# Learned estimates of DFT results for possibly hypothetical materials (not first-principles results)

When RhCoNaF₆ in P312, #149 is calculated with ML-r²SCAN+U and HSE06, the maximum shear piezoelectric charge constant is 1.55 pC/N.
We ran ML-DFT-r2SCAN on InAlSr₂Te₂O₁₁ in Cmc2₁, #36 and found that its maximum shear piezoelectric charge constant is 6.7 pC/N.
We ran ML-r²SCAN+rVV10 and r²SCAN on InYCe₆Ba₆S₂₁ in Cmm2, #35 and found that its maximum shear piezoelectric charge constant is 6.4 pC/N.
When Co₇CaSr₈O₁₆ in P3₁21, #152 is calculated with ML-r²SCAN+U and HSE06, the maximum shear piezoelectric charge constant is 4.1 pC/N.